* F solute in Ag at 550 K: ML-r2SCAN grain boundary segregation free energy -0.62 eV
* amorphous aluminum germanium titanium oxynitride (Ge/(Al+Ge+Ti) = 0.46, Ti/(Al+Ge+Ti) = 0.04, N/(N+O) = 0.22): ML-r2SCAN (remark: a learned potential made the glass) formation energy per atom -2.23 eV/atom
* trigonal MgAl2C2(0001)/orthorhombic InI(010): ML-r2SCAN+rVV10 with HSE06 band edges E_v(MgAl2C2) - E_v(InI) 0.35 eV
* KMgCoCl5 (C2/c), (110) surface, from the bulk band edges: ML-r2SCAN+U+rVV10 E_vac − E_VBM 7.47 eV
* crystalline NbHfN2 on amorphous HfO2: ML-r2SCAN (remark: a learned potential made the glass; this method failed a lab check) EWF 4.26 eV
* LaZnPO (P4/nmm, tetragonal), Ni on the Zn site (Ni_Zn): ML-r2SCAN with HSE06 band edges (remark: further charges may be stable) trap level E_t − E_v (-/0) 0.68 eV
* Mg(CN)2 (P-43m, cubic): ML-r2SCAN CBM effective mass 2.11 mₑ
* KLaSe2(10-14) surface (R-3m, rhombohedral): ML-r2SCAN+rVV10 E_vac − E_VBM 4.94 eV
* Pt (Fm-3m, cubic), sulfur dissolved at low concentration: ML-r2SCAN solution energy E_sol (elemental solute reference) 1.76 eV
* Ag2ScAlSe4 (P21/m, monoclinic): ML-r2SCAN+rVV10 hole effective mass 0.62 mₑ
* Mn3MgBr8 (R-3m, rhombohedral): ML-r2SCAN+rVV10 hole effective mass 2.60 mₑ
* rhombohedral B6As(01-12)/tetragonal MgF2(101): ML-r2SCAN+rVV10 with HSE06 band edges E_v(B6As) - E_v(MgF2) 4.98 eV
* BiTa on amorphous HfO2 with 2 O/nm² between them: ML-r2SCAN (remark: a learned potential made the glass; this method failed a lab check) EWF 4.34 eV
* a-Sn0.56Ge0.24In0.11Te0.09O1.945: ML-r2SCAN+rVV10 (remark: a learned potential made the glass) formation energy per atom -1.69 eV/atom
* C14H22N2Sn(011) surface (Cmcm, orthorhombic), from the bulk band edges: ML-HSE06 E_vac − E_VBM 5.08 eV
* V3BrCl7 (P3m1, trigonal): ML-r2SCAN+U+rVV10 estimated band gap E_g 0.04 eV